compound	space group	method	result
B2 Ge1 Hg1 Li4 Se5 Te4	#146	ML-r2SCAN+rVV10	mean linear CTE at 300 K 13.5 10⁻⁶/K
O5 Sc2 Sr2	#46	ML-r2SCAN, quasi-harmonic to first order	r²SCAN orientation-averaged coefficient of linear thermal expansion at 300 K 10.2 10⁻⁶/K
Rh1 Si64	#11	ML-r²SCAN	mean linear CTE at 300 K 3.9 10⁻⁶/K
Gd1 O3 Ta1	#15	ML-r²SCAN	mean linear CTE at 300 K 5.5 10⁻⁶/K
NaY2TaO6	P21/c	ML-r2SCAN, quasi-harmonic to first order	r²SCAN orientation-averaged coefficient of linear thermal expansion at 300 K 9.7 10⁻⁶/K
Al6 Be5 S6 Se8	#1	ML-r2SCAN+rVV10, quasi-harmonic to first order	r²SCAN orientation-averaged coefficient of linear thermal expansion at 300 K 6.8 10⁻⁶/K
As2 Pd1 Sn1	#12	ML-r2SCAN, quasi-harmonic to first order	r²SCAN orientation-averaged coefficient of linear thermal expansion at 300 K 12.6 10⁻⁶/K
O6 Sn1 Te2	#15	ML-r²SCAN	mean linear CTE at 300 K 8.9 10⁻⁶/K